## Zr6Si2Mo (P-62m)
ML-GGA-PBEsol results
intrinsic resistivity at 300 K: 75 μΩ·cm

## MnNi6Ge6 (P6/mmm)
ML-r²SCAN results
intrinsic resistivity at 300 K: 32.4 μΩ·cm